Machine-learning estimates for possibly hypothetical materials (not first-principles results)

| compound | functional | remark | electron barrier [eV] |
|---|---|---|---|
| RuZn3 deposited on β-Ga2O3(-201) | ML-r2SCAN with HSE06 band edges | this method failed a lab check | 0.49 |
| ErSb deposited on AlGaN2(10-10) | ML-r2SCAN with HSE06 band edges | this method failed a lab check; 4f levels left out | 1.72 |
| RhGa on AlGaSb2(001) | ML-r2SCAN with HSE06 band edges | this method failed a lab check | 0.50 |
| BeCu deposited on 6H-SiC(0001) | ML-r2SCAN with HSE06 band edges | this method failed a lab check | 1.10 |
| RhTe2 on Ge(001) | ML-r2SCAN with HSE06 band edges | this method failed a lab check | 0.62 |
| HfMo2 deposited on O-terminated diamond(001) | ML-r2SCAN with HSE06 band edges | this method failed a lab check | 3.26 |
| ZrNi2Ga on 6H-SiC(0001) | ML-r2SCAN with HSE06 band edges | this method failed a lab check | 0.81 |
| Mg2Au on Si(001), with segregated Se | ML-r2SCAN with HSE06 band edges | this method failed a lab check | 0.38 |
| ScIr2 on ZnSe(110) | ML-r2SCAN with HSE06 band edges | this method failed a lab check | 0.59 |
| TaMoN deposited on Si(001), with interfacial In | ML-r2SCAN with HSE06 band edges | this method failed a lab check | 0.57 |
| Ni3Sn4 deposited on O-terminated diamond(111) | ML-r2SCAN with HSE06 band edges | this method failed a lab check | 4.25 |
| Pt5Ga3 deposited on InGaAs2(001) | ML-r2SCAN with HSE06 band edges | this method failed a lab check | 0.03 |
| Pt3Ga on AlGaAs2(001) | ML-r2SCAN with HSE06 band edges | this method failed a lab check | 0.99 |
| V3Ir deposited on 6H-SiC(0001) | ML-r2SCAN with HSE06 band edges | this method failed a lab check | 0.91 |
| YNi deposited on Si(111), with interfacial Mo | ML-r2SCAN with HSE06 band edges | this method failed a lab check | 0.37 |
| HfNi2Ga deposited on ZnTe(001) | ML-r2SCAN with HSE06 band edges | this method failed a lab check | 1.16 |
| NbAl3 deposited on Cd2SeTe(001) | ML-r2SCAN with HSE06 band edges | this method failed a lab check | -0.12 |
| ZrGe deposited on InAlAs2(110) | ML-r2SCAN with HSE06 band edges | this method failed a lab check | 0.43 |
| CaGe deposited on 3C-SiC(110) | ML-r2SCAN with HSE06 band edges | this method failed a lab check | 0.60 |
| Zr3In deposited on Si(110) | ML-r2SCAN with HSE06 band edges | this method failed a lab check | 0.30 |
| WP2 deposited on O-terminated diamond(111) | ML-r2SCAN with HSE06 band edges | this method failed a lab check | 3.16 |
| CaGe deposited on AlGaN2(10-10) | ML-r2SCAN with HSE06 band edges | this method failed a lab check | 1.61 |
| Ti2Ga3 on AlGaN2(0001) | ML-r2SCAN with HSE06 band edges | this method failed a lab check | 1.22 |
| PtSn4 deposited on Ga2AsP(110) | ML-r2SCAN with HSE06 band edges | this method failed a lab check | 1.21 |
| PdSn deposited on β-Ga2O3(001) | ML-r2SCAN with HSE06 band edges | this method failed a lab check | 1.05 |
| TaGe2 on SiGe(001) | ML-r2SCAN with HSE06 band edges | this method failed a lab check | 0.69 |
| Ni4B3 deposited on AlGaN2(0001) | ML-r2SCAN with HSE06 band edges | this method failed a lab check | 2.16 |
| NbRh3 deposited on InGaP2(110) | ML-r2SCAN with HSE06 band edges | this method failed a lab check | 0.83 |
| Nb3Au2 deposited on CdZnTe2(110) | ML-r2SCAN with HSE06 band edges | this method failed a lab check | 0.57 |
| LaZn5 deposited on 3C-SiC(001) | ML-r2SCAN with HSE06 band edges | this method failed a lab check | 0.46 |
| Sc3In on AlN(0001) | ML-r2SCAN with HSE06 band edges | this method failed a lab check | 2.78 |
| YGa6 deposited on Cd2SeTe(001) | ML-r2SCAN with HSE06 band edges | this method failed a lab check | -0.22 |